Surrogate-model predictions

{"formula": "P6_3/mmc Cd(0001)/F-43m BeSe(100)", "xc": "surrogate r2SCAN+rVV10", "remark": "this method failed a lab check: work of separation", "interface separation energy [J/m²]": 0.5}
{"formula": "I-42d AgGaS2(101)/F-43m CuI(100)", "xc": "surrogate r2SCAN+rVV10", "interface separation energy [J/m²]": 0.4}